## RuCo6Ga [P-6m2]
ML-DFT-r2SCAN results
lowest plasma frequency: 3.16 eV